ML estimates for possibly hypothetical materials (not simulated directly)

monoclinic intermetallic CaRhCoAl (C2/m)
functional: ML-r2SCAN
intraband plasma frequency: 3.40 eV